Estimated by a model fitted to DFT

According to ML-estimated HSE06, a pair made of Ga-site Sr and Ga-site Sr in beta-Ga₂O₃ has an Eb for Sr_Ga⁰ + Sr_Ga⁰ -> (Sr_Ga-Sr_Ga)⁰ (positive if bound) of 0.54 eV.